Crystal	Space group	Functional	Result
Y3MgIr4	P4/mmm, #123	ML-r²SCAN	stiffness coefficient c11 217 GPa
Rh2IrPt	P4/mmm, #123	ML-r²SCAN	stiffness coefficient c13 212 GPa
AgCa2GeTe4	P2/m, #10	ML-r²SCAN+rVV10	imaginary dielectric function ε2 (interband only) at 1.25 eV 4.8
MgHfGa	P63/mmc, #194	ML-r²SCAN	T_vis of a 10 nm film 22 %
PdPt6Cu5	P2/m, #10	ML-r²SCAN	imaginary dielectric function ε2 (interband only) at 2 eV 17
Zn2Ge4MoC	F-43m, #216	ML-r²SCAN	magnitude of the spin polarization at the Fermi level 5 %
BaSr2Si2H14	C2/m, #12	ML-r²SCAN	θD (from mean phonon frequency) 1635 K
CeNiGe2	Amm2, #38	ML-r²SCAN	T_Debye 335 K
Ta2NiSi2	C2/m, #12	ML-r²SCAN	electronic density of states N(EF) with SO coupling 0.16 per eV per atom
LiAg2SbS4	I-42m	ML-r²SCAN	F_vib(298 K) -28 meV/atom
Li2SBr2Cl4	I4/m, #87	ML-r²SCAN+rVV10 shifted to the HSE06 gap	refractive index for 589 nm light polarised parallel to the c-axis 2.8
K2LiMnO4	C2/m, #12	ML-r²SCAN+U	stiffness coefficient c33 83 GPa